Surrogate-model predictions

MgPd(110) (Pm-3m) deposited on PtGe(101) (Pnma)
functional: ML-r2SCAN+rVV10
separation work: 2.46 J/m^2

Pt(111) on KCl(110) (rock salt structure)
functional: ML-r2SCAN+rVV10
remark: this method failed a lab check: a work of adhesion's change between two substrates
ideal work of separation (W_sep): 0.62 J/m^2

YMg(111) (Pm-3m) deposited on Cu(111) (Fm-3m)
functional: ML-r2SCAN+rVV10
separation work: 2.41 J/m^2

NiWO4(120) (P2/c) deposited on Al5C3N(0001) (P6_3/mmc)
functional: ML-r2SCAN+rVV10
separation work: 1.29 J/m^2

LiZn(100) (Fd-3m) deposited on TiAlN2(001) (P4/mmm) [rock salt (100)]
functional: ML-r2SCAN+rVV10
separation work: 2.27 J/m^2

Nb5Se4(100) (I4/m) deposited on Bi(01-12) (R-3m)
functional: ML-r2SCAN+rVV10
separation work: 0.57 J/m^2

Pcca BiGaO3(001) on C2221 Y3TaO7(010)
functional: ML-r2SCAN+rVV10
separation work: 1.36 J/m^2

Pm-3n Mo3Ga(110) on Pmc21 ScAlN2(110) [wurtzite (10-10)]
functional: ML-r2SCAN+rVV10
remark: this method failed a lab check: work of separation
separation work: 2.89 J/m^2

Ni(100) (Fm-3m) deposited on HfSe2(0001) (P-3m1)
functional: ML-r2SCAN+rVV10
remark: this method failed a lab check: work of separation
separation work: 1.37 J/m^2

I4/mmm In(101) on Pmmn Ag3Sn(100)
functional: ML-r2SCAN+rVV10
separation work: 1.28 J/m^2

Mg(10-10) (P6_3/mmc) deposited on TaC(100) (Fm-3m)
functional: ML-r2SCAN+rVV10
separation work: 1.56 J/m^2

Nb6C5(110) (C2/m) deposited on Bi2GeO5(100) (Cmc2_1)
functional: ML-r2SCAN+rVV10
remark: this method failed a lab check: work of separation
separation work: 2.57 J/m^2

Pnna BiTaO4(010) on Pna21 CdP2(100)
functional: ML-r2SCAN+rVV10
separation work: 0.77 J/m^2

Im-3m Nb(110) on Fm-3m KBr(100)
functional: ML-r2SCAN+rVV10
remark: this method failed a lab check: work of separation
separation work: 0.4 J/m^2

ScTaO4(010) (P2/c) deposited on Ag2BaSnS4(001) (I222)
functional: ML-r2SCAN+rVV10
separation work: 0.6 J/m^2

Pb(100) (Fm-3m) deposited on Ag2F(10-10) (P-3m1)
functional: ML-r2SCAN+rVV10
separation work: 1.13 J/m^2

BaMoO3(111) (Pm-3m) deposited on LaRhO3(110) (Pnma)
functional: ML-r2SCAN+rVV10
remark: this method failed a lab check: work of separation
separation work: 3.97 J/m^2

InGaSb2(001) (P-4m2) [zincblende (100)] deposited on Sr3Ti2O7(001) (I4/mmm)
functional: ML-r2SCAN+rVV10
separation work: 0.77 J/m^2

I4/mmm WSi2(001) on R-3m Y2C(10-14)
functional: ML-r2SCAN+rVV10
separation work: 3.2 J/m^2

Ni(001) on Cu2O(111) (cuprite structure)
functional: ML-r2SCAN+rVV10
remark: this method failed a lab check: a work of adhesion's change between two substrates
ideal work of separation (W_sep): 2.59 J/m^2

TiAl(101) on NbN(001) (rock salt type)
functional: ML-r2SCAN+rVV10
remark: this method has passed no lab check, and failed one on pairs that react
ideal work of separation (W_sep): 2.38 J/m^2

Nb2B3(010) (Cmcm) deposited on Ni2In3(01-11) (P-3m1)
functional: ML-r2SCAN+rVV10
separation work: 2.99 J/m^2

CuI(10-10) (P6_3mc) deposited on BaBr2(100) (Pnma)
functional: ML-r2SCAN+rVV10
separation work: 0.22 J/m^2

Ibam SiS2(010) on I4/mmm Ca2ZnN2(001)
functional: ML-r2SCAN+rVV10
separation work: 0.29 J/m^2